# Output of a DFT surrogate for real and hypothetical materials (not first-principles results)

We ran ML-PBEsol on a (114)-oriented AcVO₄ surface (space group No. 141) and found that its valence band maximum below the vacuum level is 6.7 eV.
We ran ML-r²SCAN with HSE06 band edges on a P vacancy defect (v_P) in CsNa₂P₁₁ (space group No. 155) (remark: further charges may be stable) and found that its charge-state transition level (+/0) referenced to the VBM is 0.9 eV.
We ran ML-r2SCAN on an isolated Ba solute atom in elemental tin (space group No. 227) and found that its solution enthalpy referenced to the pure solute element is 0.0 eV.
We ran ML-HSE06 on C₂H₆AlBr₃Te (space group No. 57) and found that its estimated band gap E_g is 4.7 eV.
We ran ML-r²SCAN with HSE06 band edges on a F-for-Se substitution (F_Se) in CuBSeS (space group No. 9) (optimal growth conditions for forming the defect) (remark: further charges may be stable) and found that its defect formation energy at mid-gap is 2.2 eV.
We ran ML-r²SCAN+rVV10 with HSE06 band edges on R-3m B(10-11) on R-3m Bi2GeTe4(0001) and found that its barrier height for holes going from B to Bi₂GeTe₄ is 0.3 eV.
When SrGeF₄ (space group No. 129) is calculated with ML-r2SCAN, the formation enthalpy is -3.2 eV per atom.
When a neutral Ru vacancy defect (v_Ru) in ZrScSbRu (space group No. 2) (Ru-rich) is calculated with ML-r2SCAN, the energy of formation is 1.8 eV.
We ran ML-r²SCAN+rVV10 on Ba2BBi (space group Pbam) and found that its estimated band gap E_g is 0.3 eV.
We ran ML-r2SCAN on Zn₂Cu₂AgAu₂ (space group No. 5) and found that its compression modulus is 132 GPa.
We ran ML-r2SCAN on a-(SnO₂)₀.₆₅₅(In₂O₃)₀.₁₄₃(SiO₂)₀.₁₅₅(Al₂O₃)₀.₀₄₈ (remark: a learned potential made the glass) and found that its static dielectric constant is 13.
We ran ML-r2SCAN on a (110)-oriented Bi₄V₂O₁₁ surface (space group No. 2) and found that its surface formation energy is 0.4 J m⁻².
We ran ML-r2SCAN on a-La₂O₃–Y₂O₃ (75 mol% La₂O₃, 25 mol% Y₂O₃) (remark: a learned potential made the glass) and found that its static dielectric constant is 24.
When a-(TiO₂)₀.₅₅₄(SiO₂)₀.₃₁₆(Y₂O₃)₀.₁₃ is calculated with ML-r²SCAN+rVV10 (remark: a learned potential made the glass), the mass density (ρ) is 3.8 g cm⁻³.
When a-Al₂O₃–La₂O₃–Ga₂O₃ (50 mol% Al₂O₃, 27 mol% La₂O₃, 23 mol% Ga₂O₃) is calculated with ML-r2SCAN (remark: a learned potential made the glass), the static dielectric constant is 13.
When Ba4Hf2Ti4Co2Si6C3 (space group C2/m) is calculated with ML-HSE06, the estimated band gap E_g is 0.0 eV.